# Machine-learning estimates for known or invented materials

With ML-PBEsol + SOC, we obtain for TaCu3 (space group I4/mmm) an electrical resistivity at 300 K of 17 uOhm cm.
Calculations on Rb2Zn4BiSb6Au (space group Cmcm) with ML-r²SCAN yield an electrical resistivity at 300 K of 78 uOhm cm.
Calculations on tetragonal Co3Ge (space group P4/mmm) with ML-GGA-PBEsol yield an electrical resistivity at 300 K of 14 uOhm cm.
With ML-r²SCAN, we obtain for orthorhombic Sc2Ni3 (space group Cmcm) an electrical resistivity at 300 K of 29 uOhm cm.
With ML-r²SCAN, we obtain for Ta4Ti4In3I3 (space group R-3m) an electrical resistivity at 300 K of 137 uOhm cm.
With ML-r²SCAN, we obtain for Y3ZnN (space group Pm-3m) an electrical resistivity at 300 K of 74 uOhm cm.
With ML-GGA-PBEsol, we obtain for trigonal La18Ni3BiP6N4 (space group P3m1) an electrical resistivity at 300 K of 190 uOhm cm.
With ML-r²SCAN, we obtain for orthorhombic Ca3Sb5 (space group Cmcm) an electrical resistivity at 300 K of 81 uOhm cm.
With ML-r²SCAN, we obtain for tetragonal CeAs2C2 (space group P4/mbm) an electrical resistivity at 300 K of 62 uOhm cm.
With ML-r²SCAN, we obtain for monoclinic Ta10C7 (space group C2/m) an electrical resistivity at 300 K of 47 uOhm cm.
Calculations on trigonal Ba2AgAu (space group P-3m1) with ML-r²SCAN yield an electrical resistivity at 300 K of 34 uOhm cm.
With ML-r²SCAN, we obtain for monoclinic Sr2CuAu (space group P21/m) an electrical resistivity at 300 K of 17 uOhm cm.
With ML-r²SCAN, we obtain for orthorhombic Ni3Be2Sn4 (space group Imm2) an electrical resistivity at 300 K of 13 uOhm cm.
Calculations on monoclinic Nb3InTc2Te8Os2 (space group P21/c) with ML-r²SCAN yield an electrical resistivity at 300 K of 197 uOhm cm.
Calculations on TiV4WSi2 (space group P-4m2) with ML-r²SCAN yield an electrical resistivity at 300 K of 74 uOhm cm.
With ML-r²SCAN, we obtain for tetragonal Cu3Sn (space group I4/mmm) an electrical resistivity at 300 K of 7 uOhm cm.
Calculations on orthorhombic BaNi2P2 (space group Imma) with ML-r²SCAN yield an electrical resistivity at 300 K of 39 uOhm cm.
Calculations on La4Ti2Sn2Se7 (space group Cmmm) with ML-r²SCAN yield an electrical resistivity at 300 K of 88 uOhm cm.
With ML-r²SCAN, we obtain for ThGe (space group Pnma) an electrical resistivity at 300 K of 71 uOhm cm.
Calculations on hexagonal KTi3Nb9N8 (space group P-62m) with ML-r²SCAN yield an electrical resistivity at 300 K of 55 uOhm cm.
Calculations on tetragonal LaSc4Cu5 (space group P4/mmm) with ML-r²SCAN yield an electrical resistivity at 300 K of 27 uOhm cm.
With ML-PBEsol + SOC, we obtain for monoclinic BaBiAs (space group C2/m) an electrical resistivity at 300 K of 85 uOhm cm.
With ML-r²SCAN, we obtain for rhombohedral Ta2W5 (space group R-3m) an electrical resistivity at 300 K of 4.5 uOhm cm.
Calculations on Ti2TaPd3 (space group I4/mmm) with ML-r²SCAN yield an electrical resistivity at 300 K of 26 uOhm cm.
Calculations on Ca3La5Te8 (space group R-3m) with ML-PBEsol + SOC yield an electrical resistivity at 300 K of 33 uOhm cm.
With ML-r²SCAN, we obtain for tetragonal Ta5Al3C4 (space group P4/mbm) an electrical resistivity at 300 K of 44 uOhm cm.
Calculations on Sc6Ta2Zn5Ni2 (space group Pnnm) with ML-r²SCAN yield an electrical resistivity at 300 K of 109 uOhm cm.
Calculations on cubic InNiSn2Rh2 (space group Pm-3m) with ML-GGA-PBEsol yield an electrical resistivity at 300 K of 17 uOhm cm.
Calculations on tetragonal BaMg2Sn2 (space group I4/mmm) with ML-r²SCAN yield an electrical resistivity at 300 K of 60 uOhm cm.
With ML-GGA-PBEsol, we obtain for tetragonal BaTi2O4 (space group P4/mmm) an electrical resistivity at 300 K of 31 uOhm cm.
With ML-r²SCAN, we obtain for tetragonal TaCo2B4 (space group P4/mmm) an electrical resistivity at 300 K of 17 uOhm cm.
With ML-r²SCAN, we obtain for monoclinic Ca2Au7Sc3 (space group P2/m) an electrical resistivity at 300 K of 32 uOhm cm.